Estimates, from a fitted model

For each compound: ML-estimated thermal conductivity [W/(m K)]; ML-estimated highest phonon frequency [cm⁻¹]
FeSi2HO6, 5.8, 1914
Cd3Sn2Te6 (P-31c, trigonal), 0.79, 170
Sr3Bi2Te2O4, 1.28, 485
Cs2Pd3Se4, 1.15, 259
Sc2Mo3O9, 5.5, 791
Ti0.978Nb0.092Ta0.008Al0.922 (P4/mmm, tetragonal), 21.9, 342
Zr1.12Ir0.98Sb0.54Ga0.36, 5.6, 255
Yb5In3O12, 6.0, 654